Machine-learning estimates, not calculations

1. cuprite Cu2O, H_i interstitial beside a B_Cu substitution: ML-predicted HSE06 binding energy (positive if they attract) (between neutral defects) 0.59 eV
2. zinc-blende CdTe, Si on Cd's site next to Ti on Cd's site: surrogate HSE06 complex binding energy for total charge 0 0.21 eV
3. h-BN (P63/mmc), calcium at a boron site next to a manganese atom occupying a boron site: ML-HSE06 pair binding energy (Ca_B(0) + Mn_B(+1) → Ca_B–Mn_B(+1)) 1.77 eV
4. zinc-blende ZnS (F-43m), In atom occupying a Zn site paired with N substituting for S: surrogate HSE06 binding energy (positive if they attract) (In_Zn(+1) + N_S(-1) → In_Zn–N_S(0)) 0.88 eV
5. sinoite (Si2N2O), O atom occupying a N site paired with an O atom at an interstitial site: ML-HSE06 binding energy (positive if they attract) (O_N(+1) + O_i(0) → O_N–O_i(+1)) 0.72 eV
6. monoclinic Ga2O3, one Li atom in an interstitial position adjacent to Y on the Ga sublattice: estimated HSE06 binding energy when E_F lies at mid-gap 0.07 eV
7. 3C-SiC, complex of a Ga atom occupying a Si site and an O_Si substitution: ML-predicted HSE06 binding energy with pair and constituents neutral 1.74 eV
8. rutile TiO2, interstitial Co atom as a nearest neighbour of the Si-on-Ti substitution: ML-predicted HSE06 stabilization energy of the pair in Si_Ti(+1) + Co_i(+3) → Si_Ti–Co_i(+4) 0.4 eV
9. HfO2 (Pca21), complex of Lu occupying one Hf site and F substituting for O at nearest-neighbour separation: surrogate HSE06 binding energy with pair and constituents neutral 5.49 eV
10. wurtzite ZnO (P63mc), Na at an interstitial site adjacent to substitutional Ti on the Zn site: ML-estimated HSE06 complex binding energy with E_F at the valence band's top -0.96 eV
11. 2H-MoS2 (P63/mmc), Zn atom occupying a Mo site next to Zn on the Mo site: ML-predicted HSE06 pair binding energy at total charge 0 1.11 eV
12. HfZrO4 (Pc), substitutional W on the Hf sublattice beside substitutional Ag on the Hf sublattice, an ordered alloy: ML-estimated HSE06 binding energy (attraction positive) for Ag_Hf(-3) + W_Hf(-3) → Ag_Hf–W_Hf(-6) -0.89 eV
13. β-Si3N4 (P63/m), one Li atom in an interstitial position as a nearest neighbour of the Hf_Si substitutional defect: ML-predicted HSE06 fixed-charge binding energy (q = -3) 0.29 eV
14. alpha-quartz SiO2 (P3221), nearest-neighbour configuration of one Ca atom in place of a host Si atom and the N-on-O substitution: surrogate HSE06 neutral-state association energy 2.66 eV
15. rutile GeO2, first-neighbour pair formed by the P-on-O substitution and the Ag_Ge substitutional defect: ML-HSE06 binding energy (positive if they attract) (Ag_Ge(-1) + P_O(0) → Ag_Ge–P_O(-1)) 2.49 eV
16. fluorite CaF2, Sb_Ca-V_F complex: ML-predicted HSE06 binding energy (attraction positive) for Sb_Ca(+1) + v_F(+1) → Sb_Ca–v_F(+2) -0.35 eV